Nb3Te/H-terminated diamond(111) | ML-r2SCAN | interface energy per unit area 0.2 J/m2
Sr2GeP2(1 0 -2) (space group P21/c, no. 14) | ML-r2SCAN | surface energy γ 0.6 J/m2
cubic SnF3(100)/tetragonal AcOCl(001) interface | ML-r2SCAN+rVV10 with HSE06 band edges | VBM of SnF3 relative to AcOCl -0.6 eV
In0.0625Al0.9375N/In0.125Al0.4375Ga0.4375N interface, strained to Al0.1875Ga0.8125N (10−10) | ML-HSE06 with spin–orbit coupling (remark: this method failed a lab check) | VBM of In0.0625Al0.9375N relative to In0.125Al0.4375Ga0.4375N -0.5 eV